Approximate values from a learned model for materials that may not exist (not simulated directly)

With ML-r²SCAN shifted to the HSE06 gap, we obtain for MnPO4 (P21/c) a coefficient of direct absorption for 589 nm light of 0.0 per μm.

Calculations on P10H24AlSe3 (No. 2) with ML-r²SCAN+rVV10 shifted to the HSE06 gap yield a coefficient of direct absorption for 589 nm light of 0.0 per μm.

Calculations on NaZn2NdTe4 (No. 121) with ML-r²SCAN shifted to the HSE06 gap + spin-orbit coupling yield a coefficient of direct absorption for 589 nm light of 3.3 per μm.

Calculations on Na4Pd(SnO4)2 (No. 12) with ML-r²SCAN shifted to the HSE06 gap yield a coefficient of direct absorption for 589 nm light of 0.0 per μm.